Machine-learning estimates, not calculations

ML-estimated r²SCAN+rVV10 run on ErMg (111)/FePd (001) junction finished: work per unit area to separate the interface into two free surfaces = 3.4 J/m2
ML-estimated r²SCAN+rVV10 run on RhTe (10-11)/Bi4O7 (100) junction (remark: this method failed a lab check: work of separation) finished: work per unit area to separate the interface into two free surfaces = 1.3 J/m2
ML-estimated r²SCAN+rVV10 run on NbIr3 (111)/CuAu (001) junction finished: work per unit area to separate the interface into two free surfaces = 4 J/m2
ML-estimated r²SCAN+rVV10 run on V3B2 (100)/KrF2 (112) junction (remark: this method failed a lab check: work of separation) finished: work per unit area to separate the interface into two free surfaces = 7.5 J/m2
ML-estimated r²SCAN+rVV10 run on Nb3S4 (10-10)/Ca2Sn (100) junction (remark: this method failed a lab check: work of separation) finished: work per unit area to separate the interface into two free surfaces = 1.8 J/m2
ML-estimated r²SCAN+rVV10 run on MnPS3 (001)/6H SiC (0001)A junction finished: work per unit area to separate the interface into two free surfaces = 1.3 J/m2
ML-estimated r²SCAN+rVV10 run on P42/mnm MoO2(100) on Pna21 LiB3O5(100) (remark: this method failed a lab check: work of separation) finished: work per unit area to separate the interface into two free surfaces = 1.2 J/m2
ML-estimated r²SCAN+rVV10 run on Rb2TeCl6 (110)/c-BN (110) junction finished: work per unit area to separate the interface into two free surfaces = 0.3 J/m2
ML-estimated r²SCAN+rVV10 run on TaS3 (10-2)/trigonal La2O3 (0001) junction (remark: this method failed a lab check: work of separation) finished: work per unit area to separate the interface into two free surfaces = 0.5 J/m2
ML-estimated r²SCAN+rVV10 run on LaRh (111)/IrAs3 (110) junction (remark: this method failed a lab check: work of separation) finished: work per unit area to separate the interface into two free surfaces = 2.5 J/m2
ML-estimated r²SCAN+rVV10 run on Cu3Au (100)/Zr2Ni (110) junction finished: work per unit area to separate the interface into two free surfaces = 3.6 J/m2
ML-estimated r²SCAN+rVV10 run on ScGe (010)/PbS (111) junction (remark: this method failed a lab check: work of separation) finished: work per unit area to separate the interface into two free surfaces = 1.2 J/m2
ML-estimated r²SCAN+rVV10 run on TaB (001)/hexagonal NbN (10-12) junction finished: work per unit area to separate the interface into two free surfaces = 4.6 J/m2
ML-estimated r²SCAN+rVV10 run on Pm-3m NiAl(110) on Pm-3m AuZn(100) finished: work per unit area to separate the interface into two free surfaces = 2.7 J/m2
ML-estimated r²SCAN+rVV10 run on LuRh2 (110)/Ti2GaC (0001) junction finished: work per unit area to separate the interface into two free surfaces = 4.7 J/m2
ML-estimated r²SCAN+rVV10 run on HfB2 (10-11)/NiS (11-20) junction finished: work per unit area to separate the interface into two free surfaces = 2.6 J/m2
ML-estimated r²SCAN+rVV10 run on P42/nmc Nb4O5(100) on Fd-3m HfMo2(110) finished: work per unit area to separate the interface into two free surfaces = 3.9 J/m2
ML-estimated r²SCAN+rVV10 run on Ru2B3 (10-12)/hexagonal Co (10-11) junction finished: work per unit area to separate the interface into two free surfaces = 4.4 J/m2
ML-estimated r²SCAN+rVV10 run on Li (100)/FeP2 (101) junction (remark: this method failed a lab check: work of separation) finished: work per unit area to separate the interface into two free surfaces = 2.3 J/m2
ML-estimated r²SCAN+rVV10 run on Fddd TiSi2(010) on I4/mmm VNi3(101) finished: work per unit area to separate the interface into two free surfaces = 4.6 J/m2
ML-estimated r²SCAN+rVV10 run on MoP2 (010)/ScTe (10-13) junction finished: work per unit area to separate the interface into two free surfaces = 1.9 J/m2
ML-estimated r²SCAN+rVV10 run on Nb (110)/KAlF4 (102) junction (remark: this method failed a lab check: work of separation) finished: work per unit area to separate the interface into two free surfaces = 0.4 J/m2
ML-estimated r²SCAN+rVV10 run on TaSi2 (10-10)/SiO2 (100) (P4_12_12) junction (remark: this method failed a lab check: work of separation) finished: work per unit area to separate the interface into two free surfaces = 3 J/m2
ML-estimated r²SCAN+rVV10 run on Co2MnGa (110)/YScO3 (001) junction (remark: this method failed a lab check: work of separation) finished: work per unit area to separate the interface into two free surfaces = 2.1 J/m2
ML-estimated r²SCAN+rVV10 run on Pm-3m LaZn(110) on Pm-3m AuZn(110) finished: work per unit area to separate the interface into two free surfaces = 2.4 J/m2
ML-estimated r²SCAN+rVV10 run on MgO (100)/KAuO2 (010) junction finished: work per unit area to separate the interface into two free surfaces = 0.2 J/m2
ML-estimated r²SCAN+rVV10 run on Nb5Ge3 (110)/MgTi2O5 (001) junction (remark: this method failed a lab check: work of separation) finished: work per unit area to separate the interface into two free surfaces = 2 J/m2
ML-estimated r²SCAN+rVV10 run on I4/mmm TiAl3(112) on I4/mcm Zr2Si(101) finished: work per unit area to separate the interface into two free surfaces = 3 J/m2
ML-estimated r²SCAN+rVV10 run on Al (001)/SrO (110) interface (remark: this method failed a lab check: a work of adhesion's change between two substrates) finished: reversible work per unit area to separate the interface into two free surfaces = 1.6 J/m2
ML-estimated r²SCAN+rVV10 run on MoN (11-20)/Ca3Ti2O7 (110) junction (remark: this method failed a lab check: work of separation) finished: work per unit area to separate the interface into two free surfaces = 1.8 J/m2
ML-estimated r²SCAN+rVV10 run on Ar (111)/ZnO (0001)B junction finished: work per unit area to separate the interface into two free surfaces = 0.2 J/m2
ML-estimated r²SCAN+rVV10 run on Fe4N (111)/Ba3P2O8 (0001) junction (remark: this method failed a lab check: work of separation) finished: work per unit area to separate the interface into two free surfaces = 0.6 J/m2